Read every value below as a machine-learned estimate of what the stated method would give, not as a calculation or measurement. Some random noise has been added.

As for the first-neighbour pair formed by an interstitial Cr atom and one Re atom in place of a host Ge atom in SiGe, ordered as zinc blende (the real alloy is random), the binding energy (energy released when two neutral defects form a neutral pair) with ML-HSE06 comes out at 1.8 eV.
Based on ML-HSE06, the binding energy (energy released when two neutral defects form a neutral pair) for bixbyite In2O3 containing the Si_In substitutional defect and a single Cl interstitial as nearest neighbours is estimated at 2.88 eV.
Checked the ML-HSE06 pair binding strength (energy by which the neutral pair lies below its separate neutral constituents) for substitutional Sb on the O site and interstitial Nb on neighbouring sites in Sc2O3 (Ia-3) and got 3.88 eV.
The predicted relaxed separation work for a film of Ni(001) on SrO(001) (rock salt structure) with 1.3e15 S atoms per square centimetre at the interface (remark: this method failed a lab check: a work of adhesion's change between two substrates), using ML-r2SCAN+rVV10, is 0.9 J/m².
Using ML-r2SCAN, we find that the interfacial dopant segregation energy for an extra Zr atom between lattice sites at the interface that SiGe(001) forms with Yb3Ge5 (remark: an idealized interface) is about -2.08 eV.
The predicted neutral-pair binding energy for P substituting for O and Sc substituting for Ti on neighbouring sites in anatase TiO2, using ML-HSE06, is 0.9 eV.
